Approximate values: calculated results with some random noise added.

For the segregation energy (from the interior of AlAs) for P_As at the AlAs/GaAs(001) interface (1.56×10¹⁴ atoms/cm²), the approximate DFT-HSE06 value is about -0.02 eV.
[approximate DFT-r2SCAN] The migration barrier (within the (0 0 1) plane) for migration of the La interstitial in titanium dioxide (I4₁/amd, anatase, triply positive) is about 1.68 eV.
Result for Zn0.25Mg0.75S0.625Te0.375/MgSe on MgSe(001), approximate HSE06 + spin-orbit coupling level, hole barrier from the first layer into the second: about 1.00 eV.
For Mg in place of Al, Ga or In at the interface of In0.5Al0.5As on In0.5Ga0.5As(001) (1.44×10¹⁴ per cm²), the segregation energy (from the interior of In0.5Ga0.5As) at the approximate DFT-HSE06 level of theory is 0.05 eV.
In this work, the partition energy (inside Si0.5Ge0.5 less inside Ge) for Pb_Ge or Pb_Si at the Si₀.₅Ge₀.₅/Ge(001) heterointerface (1.55×10¹⁴ atoms/cm²) (remark: the alloy is an ordered stand-in) at the approximate DFT-HSE06 level is 0.03 eV.
Using approximate DFT-r2SCAN, we find that the segregation energy (from the interior of GaAs) for the Cd-for-Ga or Cd-for-In substitution at the heterointerface of In₀.₅Ga₀.₅P on (001)-oriented GaAs (0.78×10¹⁴ atoms/cm²) is -0.06 eV.
